1. Na3Nb2O6Ta (P63/mmc, No. 194), temperature: 300: ML-r²SCAN mean lattice thermal conductivity with one isotope of each element at 300 K by the Boltzmann equation in r2SCAN 28 W/(m K)